- Ag9Pt2Zn (P4/mmm): ML-r²SCAN G 36.5 GPa
- NbRu (111) (P4/mmm) on SrF2 (111) (Fm-3m): ML-r2SCAN+rVV10 with HSE06 band edges (remark: this method failed a lab check) Schottky barrier Φ_n 2.24 eV
- monolayer WSSe (Se side down) on NbSe2: ML-r2SCAN+rVV10 with HSE06 band edges (remark: this method failed a lab check) Schottky barrier Φ_n 1.97 eV
- monolayer MoTe2 on NbSe2: ML-r2SCAN+rVV10 unrelaxed work of separation W_sep 0.35 J/m²